Approximate values from a learned model for known or invented materials (not calculations)

Crystal; Symmetry; Case; Method; Remark; Result
Pu2Ga2B3Pt12; P1; -; ML-DFT-r2SCAN; -; predicted band gap 0.00 eV
BN; P63/mmc; Si on B's site; ML-DFT-HSE06; further charges may be stable; transition level above valence band (+1/0) 2.86 eV
C2/c Cu6Sn5(001) on F-43m TiPtSn(100), fit 2; -; -; ML-r²SCAN+rVV10 with HSE06 band edges; this method failed a lab check; electron barrier 0.65 eV
LaCu2Al3; P6/mmm; -; ML-DFT-PBEsol; -; shear modulus 64 GPa
GeB2P4O11; C2; (10-1) surface plane; ML-DFT-r2SCAN; -; ionization energy 6.66 eV
low-temperature tetragonal La2CoO4; -; (100) surface plane, from the bulk band edges; ML-DFT-HSE06; -; ionization energy 5.12 eV
β-Ga2O3/β-Al0.25In0.5Ga1.25O3, coherently strained to (−201)-oriented β-Al1.25Ga0.75O3; -; -; an ML model of a dielectric-dependent hybrid with spin–orbit coupling; this method failed a lab check; electron barrier from the first layer into the second -0.16 eV
Ca3Lu4O9; R3; -; ML-DFT-HSE06; -; electronic permittivity 3.50
non-crystalline germanium-silicon-tellurium-selenium (8 at.% Ge, 27 at.% Si, 52 at.% Te and 13 at.% Se); -; -; ML-r²SCAN+rVV10; a learned potential made the glass; density 4.32 g/cm³
64HfO2-36ZrO2 glass (mol%); -; -; ML-r²SCAN with HSE06's shift; "a learned potential made the glass; this method failed a lab check"; predicted Tauc gap 5.23 eV
Cs3Ni2Se4; P21/m; -; ML-DFT-r2SCAN; -; predicted band gap 0.28 eV
BaS3; P-421m; nitrogen-on-sulfur substitution (N_{S}), under the most favorable growth conditions for the defect; ML-r²SCAN+rVV10 with HSE06 band edges; further charges may be stable; formation energy with Fermi level in mid gap 2.97 eV
Ge4Se9; Pca21; arsenic-on-selenium substitution (As_{Se}); ML-r²SCAN+rVV10 with HSE06 band edges; further charges may be stable; transition level above valence band (+1/0) 0.73 eV
Fm-3m CsF(100) on P63/mmc MoTe2(0001), fit 2; -; -; ML-r²SCAN+rVV10 with HSE06 band edges; -; valence offset (film less substrate) -2.12 eV
La2Ir; Pnma; (101) surface; ML-DFT-r2SCAN; -; work function 2.60 eV
ZrMnFe; Amm2; -; ML-DFT-r2SCAN; -; plasma frequency 2.17 eV
AuZn/AlGaAs2 (110) Schottky contact; -; -; ML-r²SCAN with HSE06 band edges; this method failed a lab check; electron barrier 1.15 eV
Pb (111) on a SnO2 (101) substrate; -; -; ML-r²SCAN+rVV10; this method failed a lab check; work of separation 1.05 J/m²
amorphous SiO2/HfO2 with an oxide layer of 50% Sm and 50% In; -; -; ML-DFT-r2SCAN; "a learned potential made the glass; this method failed a lab check; the HfO2 is largely crystalline"; threshold shift -0.322 V
Ca2GeB2; C2/m; -; ML-DFT-r2SCAN; -; shear modulus 42.8 GPa
ScCo2B4; Immm; -; ML-DFT-r2SCAN; -; energy of formation -0.54 eV/atom
KHg2AlTe4; P3121; -; ML-DFT-r2SCAN; -; electronic permittivity by r2SCAN 7.86
orthorhombic La4O4Se3 (110) contacted by rock-salt InTe (111), coincidence cell 2; -; -; ML-r²SCAN+rVV10 with HSE06 band edges; this method failed a lab check; electron barrier 0.83 eV
a-ZrO2 covered by largely disordered Ti3Tl; -; -; ML-DFT-r2SCAN; a learned potential made the glass; unrelaxed work of separation 3.71 J/m²